Machine-learning estimates, not calculations

* diamond-cubic C (Fd3̄m), Zr hopping between interstitial positions, +4 charge state: surrogate HSE06 migration barrier 2.56 eV
* AlAs, diffusion of the B_Al-V_Al complex, -3 charge state: estimated r²SCAN migration barrier 2.12 eV
* rutile TiO₂ (P4₂/mnm), diffusion of the Fe_Ti-V_Ti complex, neutral: ML-estimated r²SCAN migration barrier 2.03 eV
* α-quartz SiO₂ (P3₂21), Te hopping between interstitial positions, +1 charge state: ML-predicted HSE06 migration barrier 0.52 eV
* bixbyite Sc₂O₃ (Ia3̄), N hopping between interstitial positions, -1 charge state: ML-r²SCAN migration barrier 1.55 eV
* Ir, diffusion of the Na_Ir-V_Ir complex: ML-predicted r²SCAN migration barrier 2.43 eV
* InP, diffusion of the C_P-V_P complex, neutral: estimated r²SCAN migration barrier 2.23 eV
* ZrO2 (P42/nmc), Pd migration by the interstitial mechanism, tetragonal, charge +2: surrogate HSE06 migration barrier 2.19 eV
* cuprite Cu₂O (Pn3̄m), Ag hopping between interstitial positions, +1 charge state: ML-estimated r²SCAN migration barrier 0.18 eV
* HfO2 (Pca21), Cu migration by the interstitial mechanism, polar orthorhombic, charge 0: estimated r²SCAN migration barrier 1.25 eV
* rhombohedral LaAlO₃ (R3̄c), Fe hopping between interstitial positions, neutral: estimated HSE06 migration barrier 1.11 eV
* bulk 2H-WSe₂ (P6₃/mmc), Ta hopping between interstitial positions, +1 charge state: ML-estimated HSE06 migration barrier 1.68 eV
* rutile GeO₂ (P4₂/mnm), Cr hopping between interstitial positions, +4 charge state: ML-estimated r²SCAN migration barrier 1.49 eV
* bulk 2H-WS₂ (P6₃/mmc), P hopping between interstitial positions, -1 charge state: ML-r²SCAN migration barrier 1 eV
* ZnS (F-43m), Sb migration by the interstitial mechanism, zinc-blende, charge -1: estimated HSE06 migration barrier 0.77 eV
* AlN, diffusion of the Cl_N-V_N complex, -1 charge state: surrogate r²SCAN migration barrier 4.83 eV
* 4H-SiC (P6₃mc), I hopping between interstitial positions, -1 charge state: ML-r²SCAN migration barrier 1.31 eV
* rhombohedral YOF (R3̄m), S hopping between interstitial positions, neutral: ML-estimated r²SCAN migration barrier 1.11 eV
* bixbyite In₂O₃ (Ia3̄), diffusion of the I_O-V_O complex, +3 charge state: estimated r²SCAN migration barrier 2.48 eV
* ZnSe, Cr hopping between interstitial positions, +2 charge state: ML-predicted r²SCAN migration barrier 0.7 eV
* tetragonal SnO (P4/nmm), Co hopping between interstitial positions, +2 charge state: ML-estimated r²SCAN migration barrier 0.65 eV
* β-Ga₂O₃ (C2/m), diffusion of the Ta_Ga-V_Ga complex, -2 charge state: surrogate HSE06 migration barrier 2.58 eV
* BAs (F-43m), N migration by the interstitial mechanism, zinc-blende, charge 0: surrogate r²SCAN migration barrier 1.5 eV
* wurtzite BeO (P6₃mc), B hopping between interstitial positions, +1 charge state: ML-r²SCAN migration barrier 1.24 eV